Neural-network predictions.

formula; space group; system; functional; remark; result
CdGeAsP; Cc; Ni substituting for Ge, under the most favorable growth conditions for the defect; ML-r2SCAN with HSE06 band edges; further charges may be stable; ΔH_f (E_F = E_VBM + E_g/2) 1.9 eV
Li6Sr2PbO6; R-3; -; ML-DFT-HSE06; -; estimated energy band gap 4.3 eV
Ba3Mg7In6Au; P2/c; (010) surface; ML-DFT-r2SCAN; -; work function Φ 3.4 eV
GdHfTaO6; Pna21; -; ML-PBEsol+U; -; ε_inf 4.9
PbAcO2Br; I4mm; -; ML-r2SCAN+rVV10; -; effective mass of electrons 0.5 m₀
SnTa2O6; Pnma; -; ML-DFT-r2SCAN; -; formation energy -2.7 eV per atom
amorphous silicon-antimony-selenium (26 at.% Si, 17 at.% Sb and 57 at.% Se); -; -; ML-r2SCAN with HSE06's shift; "a learned potential made the glass; this method failed a lab check"; estimated Tauc bandgap E_g 1.7 eV
CPd3; P63/mmc; -; ML-DFT-r2SCAN; -; modulus of rigidity 46 GPa
DyNaTe2; P-421m; -; ML-DFT-r2SCAN; -; formation energy -1.5 eV per atom
CuPd(110) on Ta3N5(011) (pseudobrookite structure); -; -; ML-r2SCAN+rVV10 with HSE06 band edges; -; n-type Schottky barrier 0.3 eV
NiSb2 on Si(110), with segregated Se; -; -; ML-r2SCAN with HSE06 band edges; this method failed a lab check; n-type Schottky barrier 0.4 eV
amorphous La17.6Si14.4Sr4.8Y3.2O51.1N9; -; -; ML-DFT-HSE06; a learned potential made the glass; estimated gap with tail states 4.3 eV